Estimated by a model fitted to DFT

[ML-r2SCAN+rVV10] tetragonal TiAl3(112) deposited on HfO2(010) (Pbca) (remark: this method failed a lab check: work of separation): work of separation = 2.13 J/m²
[ML-r2SCAN+rVV10] I41/amd WB(001) on R-3c Ti2O3(0001): work of separation = 2.5 J/m²